Approximate values from a learned model for materials that may not exist (not first-principles results):

CoGaGe$_5$V$_2$ (Amm2, no. 38) was studied in ML-r2SCAN, where its bulk resistivity at room temperature equals 77 μΩ-cm. Within ML-r2SCAN, Bi$_3$Hf$_3$Nb$_2$Ta (C222, no. 21) is found to have a bulk resistivity at room temperature of 56 μΩ-cm. Within ML-r2SCAN, ScB4 (P4/mbm) is found to have a bulk resistivity at room temperature of 33.3 μΩ-cm. GaNi$_2$Sb (I4/mmm, no. 139) was studied in ML-PBEsol, where its bulk resistivity at room temperature equals 13.7 μΩ-cm. Within ML-PBEsol + spin-orbit coupling, Al$_2$Au$_8$Zn (P-1, no. 2) is found to have a bulk resistivity at room temperature of 14.7 μΩ-cm. Cu$_3$GaPt$_4$ (P4/mmm, no. 123) was studied in ML-r2SCAN, where its bulk resistivity at room temperature equals 5.7 μΩ-cm. GaLa$_4$Ni$_3$ (Cmmm, no. 65) was studied in ML-r2SCAN, where its bulk resistivity at room temperature equals 96 μΩ-cm. Within ML-r2SCAN, Co3CuBeSi3 (R3) is found to have a bulk resistivity at room temperature of 42.1 μΩ-cm. Ge$_2$Mn$_2$Sc (I4/mmm, no. 139) was studied in ML-PBEsol, where its bulk resistivity at room temperature equals 78 μΩ-cm. TmHfSiN3 (Pm) was studied in ML-r2SCAN, where its bulk resistivity at room temperature equals 36.5 μΩ-cm. NiPtTe$_2$ (P3m1, no. 156) was studied in ML-r2SCAN, where its bulk resistivity at room temperature equals 22.6 μΩ-cm. Tb2Al3Si2 (C2/m) was studied in ML-r2SCAN, where its bulk resistivity at room temperature equals 16.0 μΩ-cm. hafnium silicon selenide (HfSiSe) (P4/nmm, no. 129) was studied in ML-PBEsol, where its bulk resistivity at room temperature equals 16.5 μΩ-cm. Within ML-PBEsol + spin-orbit coupling, YZr3V8Cu4 (P4mm) is found to have a bulk resistivity at room temperature of 91 μΩ-cm. InSnF6 (Fm-3m) was studied in ML-r2SCAN, where its bulk resistivity at room temperature equals 34.1 μΩ-cm. Within ML-r2SCAN, PrSc$_2$ (Imma, no. 74) is found to have a bulk resistivity at room temperature of 115 μΩ-cm.